ML-r2SCAN meta-GGA predicts that LiMgAl2 (F-43m, #216) has a position of the reflectivity dip of 629 nm.

ML-r2SCAN meta-GGA gives ZrTiZnIn (F-43m, #216) a position of the reflectivity dip of 497 nm.